Estimates, from a fitted model

compound | ML-estimated high-frequency dielectric constant
nickel platinum oxide (NiPtO$_2$): 8.4
potassium rubidium aluminum phosphide (K$_6$Rb$_3$AlP$_4$) (P6$_3$/mmc): 5.0
aluminum gallium phosphide (Al$_{0.19}$Ga$_{0.81}$P): 8.7
Sr0.59Rh0.41O2: 7.4
selenium hexafluoride: 1.92
Na$_3$TmS$_3$O$_{12}$: 2.43
cadmium gallium phosphide (Cd$_3$GaP$_3$): 11.3
NaSnF3: 2.55
lithium cerium gallium chloride (Li$_3$CeGa$_3$Cl$_{11}$): 2.93
strontium cobalt samarium oxide (Sr$_2$Co$_4$Sm$_2$O$_{11}$): 5.9
aluminum indium phosphide (Al$_{0.71}$In$_{0.29}$P): 7.8
cesium sodium iodide (Cs$_{0.1}$Na$_{0.9}$I) (Fm$\bar{3}$m): 2.97
cesium sodium magnesium hydride (Cs$_9$NaMg$_3$H$_{16}$): 3.00
holmium indium iron sulfide (Ho$_3$InFeS$_7$): 6.3
potassium sodium zinc fluoride (K$_{0.98}$Na$_{0.02}$ZnF$_3$): 2.13
Cr$_2$Se$_{0.3}$S$_{2.7}$: 11.2
magnesium tantalum lead oxide (Mg$_{0.64}$Ta$_{1.36}$Pb$_{1.83}$O$_{6.39}$): 5.4
InSb$_{0.95}$N$_{0.05}$: 15.3
TbTiO3: 4.41
aluminum indium nitride (Al$_{0.87}$In$_{0.13}$N): 4.40
ErBeNO: 4.89
Mn3S4: 8.4
ZrFO: 5.8